Formula; Space group; Functional; Shear modulus G [GPa]
CaHfMn2O6; R3; ML-r2SCAN+U; 69
Cs2Np3O12Rb; R-3m; ML-r2SCAN+U; 22.4